Surrogate-model predictions

monoclinic HfO₂, Hᵢ–Se_O pair by ML-estimated hybrid DFT (HSE06) (remark: shallow levels aren't counted) -> charge-state transition level (3+/5+) referenced to the VBM 0.91 eV